Surrogate-model predictions

formula & theory & remark & interfacial cleavage energy [J/m²] \\
\hline
Pb(001)–LiCl(001) interface & ML-r²SCAN+rVV10 & this method failed a lab check: a work of adhesion's change between two substrates & 0.27 \\